tetragonal MoSi2(001) on a rhombohedral GeSb2Te4(0001) substrate was studied in ML-r2SCAN+rVV10 (remark: this method failed a lab check), where its ideal work of separation equals 0.72 J m-2.
cubic Ni3Ge(111) on a t-HfO2(101) substrate was studied in ML-r2SCAN+rVV10 (remark: this method failed a lab check), where its ideal work of separation equals 1.30 J m-2.
face-centered cubic Pt(100) on a pyroxene-type BiGaO3(001) substrate was studied in ML-r2SCAN+rVV10 (remark: this method failed a lab check), where its ideal work of separation equals 1.44 J m-2.
Within ML-r2SCAN+rVV10, Pm-3m PdCu3(110) on R-3m SrCeN2(10-14) (remark: this method failed a lab check) is found to have an ideal work of separation of 2.03 J m-2.
tetragonal MgF2(100) on an anti-ThCr2Si2-type La2BiO2(103) substrate, fit 2 was studied in ML-r2SCAN+rVV10 (remark: this method failed a lab check), where its ideal work of separation equals 0.88 J m-2.
hexagonal WN(10-10) on a cubic BeS(110) substrate was studied in ML-r2SCAN+rVV10 (remark: this method failed a lab check), where its ideal work of separation equals 0.41 J m-2.
orthorhombic Sr2Nb2O7(010) on a face-centered cubic Al(110) substrate, fit 3 was studied in ML-r2SCAN+rVV10 (remark: this method failed a lab check), where its ideal work of separation equals 1.14 J m-2.
Within ML-r2SCAN+rVV10, body-centered cubic Li(100) on a tetragonal Hf5Te4(110) substrate (remark: this method failed a lab check) is found to have an ideal work of separation of 0.98 J m-2.
FeSi-type PdGa(100) on a tetragonal Pt2Si(100) substrate was studied in ML-r2SCAN+rVV10 (remark: this method failed a lab check), where its ideal work of separation equals 2.57 J m-2.
Within ML-r2SCAN+rVV10, trigonal SrSb2O6(10-12) on a tetragonal CdZnTe2(100) [zincblende (110)] substrate (remark: this method failed a lab check) is found to have an ideal work of separation of 0.61 J m-2.
Within ML-r2SCAN+rVV10, Pm-3m ZrRh3(111) on I-42d AgInS2(110) (remark: this method failed a lab check) is found to have an ideal work of separation of 2.38 J m-2.
Within ML-r2SCAN+rVV10, cubic RbF(100) on a cubic BaTe(100) substrate (remark: this method failed a lab check) is found to have an ideal work of separation of 0.31 J m-2.
Ibam Ba2ZnAs2(110) on Cmcm CaTi2O4(001) was studied in ML-r2SCAN+rVV10 (remark: this method failed a lab check), where its ideal work of separation equals 0.99 J m-2.
Within ML-r2SCAN+rVV10, cubic KMgF3(100) on a t-HfO2(001) substrate, fit 2 (remark: this method failed a lab check) is found to have an ideal work of separation of 0.76 J m-2.
Within ML-r2SCAN+rVV10, trigonal CaI2(0001) on a monoclinic CuNbO3(021) substrate (remark: this method failed a lab check) is found to have an ideal work of separation of 0.21 J m-2.
Within ML-r2SCAN+rVV10, P63mc PbI2(0001) on P41212 TeO2(101) (remark: this method failed a lab check) is found to have an ideal work of separation of 0.19 J m-2.